Estimates, from a fitted model

ML-estimated band gap E_g [electron volts]:
Ni(PS3)2 = 1.62
Cs0.6K0.4Sb2S4 = 1.97
Na2Cd(SiSe3)2 = 2.69
cubic Gd2MgO4 (#227) = 5.64
triclinic CsGe2Hg3RbS8 (#2) = 2.71
Sr2GeP2 = 1.03
Sr2ZnGe2S7 = 3.27
Cs6CuI8 = 3.90
VTa0.01P0.99O5 = 2.33
Pt0.97S1.96Se0.04 = 0.91
Si0.95Ge0.05SbTe3 = 0.58
GaAs0.78Bi0.22 = 0.49
InTe0.08Sb2Se3.92Br = 1.34
CsEr2AsS7 = 2.45
AlInAg2Se4 = 1.88
rhombohedral Ba3NdNb3O12 (#148) = 4.06